Estimates, from a fitted model

For each compound: ML-estimated linear thermal expansion coefficient [10⁻⁶/K]; ML-estimated shear modulus [GPa]; ML-estimated room-temperature thermal conductivity [W/mK]
MnCdMo3O8 is 7.3 57 3.64
Al7InO12 is 6.3 108 7.1
Sr4YB3O10 is 10 40.4 1.60
Ba5As4 is 16 18.9 0.84
Sn3As2O8 is 15 25.0 3.04
AgHgSb is 22 15.3 11.5
ScAlO2.25Se0.75 is 7.8 67 5.7
Mn2Pd17 is 12 56 45.4